Estimated by a model fitted to DFT

crystal	space group	system	method	result
rhombohedral lanthanum aluminium oxide	R-3c, no. 167	Ga(Al)–Li(Al) center	ML-estimated DFT-HSE06	binding energy of the complex (energy cost of separating the pair) for E_F at midgap 0 eV
C-type scandium sesquioxide	-	Sc(O)–v(Sc) center	ML-DFT-HSE06	binding energy of the complex (energy cost of separating the pair) for (Sc(O)–v(Sc))^0 from Sc(O)^3+ + v(Sc)^3- 4.91 eV
alpha-tin(II) oxide	P4/nmm, no. 129	Be(Sn)–Na(Sn) center	ML-estimated DFT-HSE06	binding energy of the complex (energy cost of separating the pair) for (Be(Sn)–Na(Sn))^- from Be(Sn)^0 + Na(Sn)^- 0.36 eV
hexagonal La2O3	P-3m1	Mn on La's site next to N on O's site	ML-DFT-HSE06	binding energy of the complex (energy cost of separating the pair) for (Mn(La)–N(O))^- from Mn(La)^0 + N(O)^- 0.7 eV
baddeleyite-type hafnium(IV) oxide	-	As(Hf)–H(i) center	ML-predicted DFT-HSE06	binding energy of the complex (energy cost of separating the pair) for (As(Hf)–H(i))^4- from As(Hf)^3- + H(i)^- 0.07 eV
rutile TiO2	P42/mnm	N on O's site next to Si on Ti's site	ML-DFT-HSE06	binding energy of the complex (energy cost of separating the pair) for (N(O)–Si(Ti))^4+ from N(O)^4+ + Si(Ti)^0 0.89 eV
h-boron nitride	-	Br(N)–Ta(B) center	ML-DFT-HSE06	binding energy of the complex (energy cost of separating the pair) for E_F at midgap 1.46 eV
alpha-quartz SiO2	P3221	interstitial Li next to interstitial O	ML-estimated DFT-HSE06	binding energy of the complex (energy cost of separating the pair) for (Li(i)–O(i))^- from Li(i)^+ + O(i)^2- 3.05 eV